Surrogate-model predictions

ML-estimated r2SCAN+rVV10 predicts that a film of Na3P(10-10) on Na3As(0001) has a work of interfacial separation of 0.71 J/m^2.
ML-estimated r2SCAN+rVV10 gives Fd-3m YIr2(111) on Fm-3m Na2S(111) (remark: this method failed a lab check: work of separation) a work of interfacial separation of 1.31 J/m^2.
ML-estimated r2SCAN+rVV10 gives Pm-3m TbMg(111) on R-3m Ba3P2O8(0001) (remark: this method failed a lab check: work of separation) a work of interfacial separation of 1.17 J/m^2.
ML-estimated r2SCAN+rVV10 gives a film of In(110) on Pt5Se4(001) a work of interfacial separation of 1.4 J/m^2.